Surrogate-model predictions for real and hypothetical materials:

Task: estimate the ML-RPBE result for orthorhombic PdRhSi (010) (No. 62).
Answer: RPBE ΔE$_{ads}$(*O) 0.31 eV

Q: What does ML-r²SCAN+rVV10 give for R-3m Bi(0001) on P-3m1 Ti2O(01-11) (remark: this method failed a lab check)?
A: The ideal work of separation (W$_{sep}$) is 1.41 J m-2.

Q: What does an ML model of the study of a defect (r²SCAN, against HSE06's band edges) give for an interstitial nitrogen atom (N$_\text{i}$) in monoclinic Au$_{2}$P$_{2}$S$_{6}$ (No. 15) (remark: further charges may be stable)?
A: The formation energy of the defect with the Fermi level at mid-gap, under growth conditions that favour it is 2.88 eV.

Q: What does ML-r2SCAN meta-GGA give for monoclinic Na$_{3}$Ag(SnO$_{3}$)$_{2}$ (No. 5)?
A: The electron band mass is 0.35 m_0.

Q: What does ML-r²SCAN+rVV10 give for bilayer VNi$_{2}$Te$_{2}$ (remark: this method failed a lab check)?
A: The work of adhesion (W$_{ad}$) is 0.381 J m-2.

Q: What does ML-r2SCAN meta-GGA give for monoclinic Pa$_{2}$CoAs (No. 11)?
A: The estimated band-gap energy is 0.00 eV.

Q: What does ML-r2SCAN meta-GGA give for RbSbAsO3 (R3c)?
A: The static dielectric constant is 7.2.

Task: estimate the ML-HSE06 hybrid DFT result for rhombohedral PrTlGeS$_{4}$ (0001) (No. 166) (from the bulk band edges) (remark: 4f levels left out).
Answer: ionization potential (IP) 5.81 eV